Surrogate-model predictions

Crystal & Theory & Remark & Work of separation [J/m²] \\
\hline
Fm$\bar{3}$m Au (111)/Fm$\bar{3}$m NaCl (100) stack & ML-estimated r2SCAN+rVV10 & this method failed a lab check: work of separation & 0.4 \\
Pm-3m FeNi3(111) on P63/mmc AgCoO2(0001) & ML-estimated r2SCAN+rVV10 & this method failed a lab check: work of separation & 2.4 \\
P6$_{3}$/mmc Nb$_{2}$AlC (0001)/P4/mmm Ca$_{3}$BN$_{3}$ (110) stack & ML-estimated r2SCAN+rVV10 & this method failed a lab check: work of separation & 2.2 \\
Pnnm CuSe$_{2}$ (001)/Fm$\bar{3}$m TiN (100) stack & ML-estimated r2SCAN+rVV10 & - & 1.1 \\
R-3m AgScO2(01-12) on P42/mnm SnO2(110) & ML-estimated r2SCAN+rVV10 & - & 1.9 \\
I4$_{1}$/amd YSi$_{2}$ (101)/Pm$\bar{3}$m PrHg (110) stack & ML-estimated r2SCAN+rVV10 & - & 1.9 \\
P4$_{2}$/mnm IrO$_{2}$ (110)/Pm$\bar{3}$m HoRh (100) stack & ML-estimated r2SCAN+rVV10 & - & 5 \\
Fm$\bar{3}$m CaO (100)/I$\bar{4}$2d MgGeP$_{2}$ (101) stack & ML-estimated r2SCAN+rVV10 & - & 0.7 \\
Fd$\bar{3}$m TiW (100) [bcc (100)]/R$\bar{3}$m Ti$_{8}$C$_{5}$ (01$\bar{1}$2) stack & ML-estimated r2SCAN+rVV10 & - & 4.7 \\
Ibam Ti$_{6}$Ge$_{5}$ (010)/I4$_{1}$md NbAs (103) stack & ML-estimated r2SCAN+rVV10 & - & 2.6 \\
P4/mbm Hf3Si2(110) on Immm Sr2PdO3(001) & ML-estimated r2SCAN+rVV10 & this method failed a lab check: work of separation & 2.1 \\
Pmmn CuTe (001)/Fm$\bar{3}$m HfO$_{2}$ (111) stack & ML-estimated r2SCAN+rVV10 & this method failed a lab check: work of separation & 0.3 \\
P4$_{2}$/mnm CoGa$_{3}$ (111)/P6$_{3}$/mmc Sr (0001) stack & ML-estimated r2SCAN+rVV10 & - & 2 \\
I4/m Zr$_{5}$Te$_{4}$ (100)/Fm$\bar{3}$m PaN (100) stack & ML-estimated r2SCAN+rVV10 & - & 0.9 \\
P6/mmm HfB$_{2}$ (10$\bar{1}$1)/P6$_{3}$/mmc Nb$_{2}$GaC (0001) stack & ML-estimated r2SCAN+rVV10 & - & 4.7 \\
interface between Ta (110) and NbB (010) (CrB structure) & ML-estimated r2SCAN+rVV10 & this method has passed no lab check, and failed one on pairs that react & 4.8 \\
interface between Au (111) and Y$_{2}$Si$_{2}$O$_{7}$ (111) (thortveitite structure) & ML-estimated r2SCAN+rVV10 & this method failed a lab check: a work of adhesion's change between two substrates & 0.6 \\
I4/mmm TiAl$_{3}$ (001)/Cmcm NbB (111) stack & ML-estimated r2SCAN+rVV10 & - & 4.2 \\
interface between Pb (111) and LiTaO$_{3}$ (11$\bar{2}$0) (lithium niobate structure) & ML-estimated r2SCAN+rVV10 & this method failed a lab check: a work of adhesion's change between two substrates & 0.4 \\
Ia$\bar{3}$ La$_{2}$O$_{3}$ (110)/P4$_{2}$/mnm CoF$_{2}$ (100) stack & ML-estimated r2SCAN+rVV10 & - & 1.3 \\
P6$_{4}$22 TaSi$_{2}$ (0001)/P6$_{3}$/mmc Ta$_{2}$GaC (0001) stack & ML-estimated r2SCAN+rVV10 & - & 5.2 \\
Pmmn Ag$_{3}$Sn (001)/I4$_{1}$/amd ZrSiO$_{4}$ (110) stack & ML-estimated r2SCAN+rVV10 & this method failed a lab check: work of separation & 0.5 \\
P2$_{1}$/c Co$_{2}$Al$_{9}$ (001)/P4$_{2}$/mnm CrO$_{2}$ (110) stack & ML-estimated r2SCAN+rVV10 & - & 3.1 \\
Fm$\bar{3}$m ZrB$_{12}$ (111)/P6/mmm SrPd$_{5}$ (0001) stack & ML-estimated r2SCAN+rVV10 & - & 4.6 \\